Crystal; Space group; Method; Result
Ba2SrSi2O7; P-421m; ML-PBEsol+U; ionic dielectric constant 7
GdThZn3Ag2Rh3; P-3m1; ML-DFT (r2SCAN); Curie–Weiss temperature -3 K